Formula; Space group; Case; Method; E_surf [J/m2]
hexagonal Rb2MnF6; -; (21-30) slab; ML-r2SCAN+U; 0.21
Cs(OF2)(PF6); P21/m; (10-2) slab; ML-r2SCAN+rVV10; 0.14